Estimates for ideal, clean interfaces

crystal  method  remark  work of separation [J/m²]
SrIn<sub>2</sub>P<sub>2</sub>(0001) (P6<sub>3</sub>/mmc)/KTbS<sub>2</sub>(0001) (R-3m) junction  surrogate r2SCAN+rVV10  -  0.36
ZrTe(10-10) (P-6m2)/Cu(111) (Fm-3m) junction  surrogate r2SCAN+rVV10  -  1.19
Bi(0001) (R-3m)/RuAl(100) (Pm-3m) junction  surrogate r2SCAN+rVV10  -  2.79
YPO<sub>4</sub>(100) (I4<sub>1</sub>/amd)/PtS<sub>2</sub>(0001) (P-3m1) junction  surrogate r2SCAN+rVV10  -  0.38
LaPt<sub>2</sub>(100) (Fd-3m)/FePt(101) (P4/mmm) junction  surrogate r2SCAN+rVV10  -  2.92
V<sub>3</sub>Sb(111) (Pm-3n)/Pt<sub>2</sub>Te<sub>3</sub>(0001) (R-3m) junction  surrogate r2SCAN+rVV10  -  2.32
Pm-3m KHgF3(100) on P-4m2 InGaAs2(100) [zincblende (110)]  surrogate r2SCAN+rVV10  -  1.78
PdSi(101) (Pnma)/Ag<sub>2</sub>O(100) (Pn-3m) junction  surrogate r2SCAN+rVV10  this method failed a lab check: work of separation  2.25
R-3m NaHoS2(10-14) on Cc Cu2SiSe3(010)  surrogate r2SCAN+rVV10  -  0.67
Nb<sub>3</sub>B<sub>4</sub>(001) (Immm)/ThP(100) (Fm-3m) junction  surrogate r2SCAN+rVV10  -  2.58
RhTe(10-11) (P6<sub>3</sub>/mmc)/ZrN(100) (Fm-3m) junction  surrogate r2SCAN+rVV10  -  2.39
LaPb<sub>3</sub>(100) (Pm-3m)/Cs<sub>2</sub>P<sub>3</sub>(001) (Fmmm) junction  surrogate r2SCAN+rVV10  this method failed a lab check: work of separation  0.36
Pm-3m ScPt(111) on P-3m1 Li2CeP2(0001)  surrogate r2SCAN+rVV10  this method failed a lab check: work of separation  1.5
Fd-3m LaNi2(100) on P-421c Pd4S(001)  surrogate r2SCAN+rVV10  -  3.93
HfGe<sub>2</sub>(001) (Cmcm)/NiB(110) (Cmcm) junction  surrogate r2SCAN+rVV10  -  2.89
Nb<sub>5</sub>Se<sub>4</sub>(110) (I4/m)/BaNiF<sub>6</sub>(10-10) (R-3m) junction  surrogate r2SCAN+rVV10  this method failed a lab check: work of separation  1.57